In0.5Ga0.5Sb/InP on In0.4375Al0.5625Sb(001) / ML-HSE06 + spin-orbit coupling (remark: this method failed a lab check) / valence band offset ΔEv (positive if lower in the second layer): 0.6 eV
Al5AuTe4 (C2/m, #12) / ML-r2SCAN+rVV10 / predicted band-gap energy: 0.0 eV
RbBa2Sr2Ca2H5S4 (I4/mmm, #139), O interstitial (O_i) / an ML model of the study of a defect (r2SCAN+rVV10, against HSE06's band edges) (remark: further charges may be stable) / E_form (mid-gap Fermi level, growth conditions favoring the defect): 1.7 eV
monolayer phosphorene/NiAl (110) / ML-r2SCAN+rVV10 with HSE06 band edges (remark: this method failed a lab check) / n-type barrier height: 0.5 eV
PbZr0.5Hf0.5O3/Y0.5Bi0.5ScO3 heterostructure, (001) orientation, at the in-plane lattice constant of SrTiO3 / an ML model of a dielectric-dependent hybrid + spin-orbit coupling (remark: this method failed a lab check) / conduction band offset ΔEc (positive if lower in the first layer): 1.3 eV
crystalline HfTaC2 on amorphous HfO2 / ML-r2SCAN (remark: a learned potential made the glass) / unrelaxed interfacial separation energy per unit area: 2.0 J/m^2
Tl(0001) on ZrSiO4(101) (zircon structure) / ML-r2SCAN+rVV10 with HSE06 band edges / n-type barrier height: 2.7 eV
CaMgTi2Cu6Tc6O24 (R-3, #148) / ML-r2SCAN+U / enthalpy of formation: -1.9 eV/atom
amorphous Co58Hf33Cr9 / ML-r2SCAN (remark: a learned potential made the glass) / ΔE_form: 0.0 eV/atom
RbNbS2 (P63/mmc, #194), at a temperature of 300 K / ML-r2SCAN+rVV10 / κL (isotopically pure): 12 W m⁻¹ K⁻¹
amorphous indium magnesium gallium oxide (In0.64Mg0.31Ga0.05O1.345) / ML-r2SCAN+rVV10 (remark: a learned potential made the glass) / ΔE_form: -2.1 eV/atom
(0001) Li3B2 surface (R-3m, #166) / ML-r2SCAN / electron work function: 3.1 eV
LaCuSn2 (P42/mnm, #136), neutral missing La atom (V_La), in the lanthanum-rich limit / ML-r2SCAN / E_f: 3.8 eV
film of RuSb2 (010) [Pnnm] on BaAgP (11-20) [P63/mmc] / ML-r2SCAN+rVV10 (remark: this method failed a lab check) / work of separation: 1.2 J/m^2
Ti2Ga contact on ZnO (10-10) / ML-r2SCAN with HSE06 band edges (remark: this method failed a lab check) / n-type barrier height: -0.3 eV
K3SmAs2O8 (P1), (11-1) surface, from the bulk band edges / ML-HSE06 (remark: 4f levels left out) / VBM depth below vacuum: 6.6 eV